Machine-learning estimates, not calculations

When TiN(100) (Fm-3m) on TaN(10-10) (P-6m2) is calculated with ML-estimated r²SCAN+rVV10, the work of separation is 3.39 J/m². When HfO<sub>2</sub>(110) (Fm-3m) on CsAu(110) (Pm-3m) is calculated with ML-estimated r²SCAN+rVV10, the work of separation is 0.66 J/m².